# Predictions of a model fitted to DFT for possibly hypothetical materials

At the ML-hybrid DFT (HSE06) level, Fe5Mo4O30Sr10W in P-1, #2 shows a predicted energy gap of 0.53 eV.